Calculated results with some random noise added

* monoclinic ZrO2, nearest-neighbor pair of substitutional Sr on the Zr sublattice and N replacing an O atom: approximate HSE06 pair binding energy at total charge -1 1.14 eV
* 2H-WSe2, complex of N at a Se site and Nb substituting for W: approximate HSE06 binding energy (positive if they attract) (N_Se(0) + Nb_W(-1) → N_Se–Nb_W(-1)) -0.3 eV
* SrTiO3 in I4/mcm, +2 state of interstitial Mg atoms, tetragonal: approximate HSE06 migration enthalpy (in all three dimensions) 0.33 eV
* α-Ge, Bi_Ge-S_Ge complex: approximate HSE06 (remark: a level of Bi_Ge–S_Ge(0) may be missing) binding energy (positive if they attract) (between neutral defects) 1.41 eV
* α-quartz SiO2, complex of a single Sn atom replacing Si and the C_Si substitutional defect at nearest-neighbour separation: approximate HSE06 equilibrium binding energy at the valence band's top 0.54 eV
* bixbyite In2O3, F substituting for O next to Ge in place of one In atom: approximate HSE06 binding energy of the +2 complex -0.62 eV
* HfZrO4 in Pc, one Si atom in place of a host Hf atom adjacent to the Al-on-Zr substitution, an ordered alloy: approximate HSE06 binding energy in the neutral charge state 0.8 eV
* wurtzite ZnO in P63mc, Al on the Zn sublattice next to Cl on the O sublattice: approximate HSE06 pair binding energy for a Fermi level at mid-gap -0.85 eV
* litharge-type SnO, complex of Y at a Sn site and a Sn vacancy: approximate HSE06 binding energy evaluated at the conduction band's bottom 0.71 eV
* beta-Ga2O3, Cl on O's site next to Ti on Ga's site: approximate HSE06 fixed-charge binding energy for Cl_O(+1) + Ti_Ga(0) → Cl_O–Ti_Ga(+1) 0.03 eV
* β-Si3N4, C_N substitutional defect adjacent to an extra O atom between lattice sites: approximate HSE06 binding energy (positive if they attract) (C_N(-1) + O_i(0) → C_N–O_i(-1)) 2.68 eV
* alpha-Al2O3 in R-3c, nearest-neighbour pair of a single N atom replacing O and substitutional Ge on the Al site: approximate HSE06 (remark: Ge_Al–N_O(+4) may not be converged) +4/+2 level relative to the VBM 0.4 eV
* bulk 2H-MoS2, vacancy-mediated N_S (V_S partner) in the +1 charge state: approximate r2SCAN (remark: In r2SCAN, at the highest saddle, a mostly empty level lies below the host's valence edge, so the defect may not quite hold this charge there) migration barrier (within the (0 0 1) plane) 3.72 eV
* 4H-SiC, nearest-neighbour configuration of the F_C substitutional defect and the C vacancy: approximate HSE06 pair binding energy at total charge -1 3.05 eV
* wurtzite BeO, Cu_int with charge +1: approximate HSE06 activation energy for migration (within the (0 0 1) plane) 0.31 eV
* wurtzite AlN, carbon atom occupying a nitrogen site paired with a hafnium atom occupying an aluminum site: approximate HSE06 binding energy with pair and constituents neutral 3.82 eV
* diamond cubic Si in Fd-3m, In_Si-Zn_Si pair: approximate HSE06 binding energy (positive if they attract) (In_Si(0) + Zn_Si(0) → In_Si–Zn_Si(0)) 1.28 eV
* monoclinic HfO2, In_Hf substitutional defect with In at a site normally held by Hf as its nearest neighbour: approximate HSE06 transition level above valence band (0/-2) 1.25 eV
* cubic CaF₂ in #225, diffusion of interstitial vanadium, fluorite-type, charge state +3, unpaired electrons: 2: approximate HSE (remark: r2SCAN's barrier changed by -0.44 eV from the smaller supercell to the larger, so it may not be converged in the cell's size) migration barrier for 3D diffusion 2.26 eV
* Ir in Fm-3m, Pd migration by the vacancy mechanism, fcc, on Ir's site, paired with a vacancy of Ir: approximate r2SCAN migration enthalpy (in all three dimensions) 2.69 eV
* bulk 2H-WS2, interstitial Hf [0]: approximate r2SCAN (remark: In r2SCAN a form with the displaced host atom further from the guest, or the host further rearranged, lies up to 0.2 eV below the lowest compact form; If the spin changes on the way, to 2 unpaired electrons, the barrier in r2SCAN could be as low as 0.64 eV; If the spin changes on the way, to 2 unpaired electrons, the barrier in HSE06 could be as low as 0.69 eV) long-range migration barrier (within the (0 0 1) plane) 0.82 eV
* h-BN in P63/mmc, B replacing a N atom paired with B replacing a N atom: approximate HSE06 (remark: B_N(+1) may not be converged) energy released by the reaction B_N(0) + B_N(+1) → B_N–B_N(+1) 3.37 eV
* BAs in F-43m, 0 state of interstitially diffusing Ge, zinc-blende: approximate r2SCAN migration barrier (in all three dimensions) 1.49 eV
* zinc-blende GaAs, beryllium in place of one gallium atom paired with a V_As vacancy: approximate HSE06 (remark: v_As can rearrange into a lower defect) binding energy for E_F pinned at the valence band's top 1.07 eV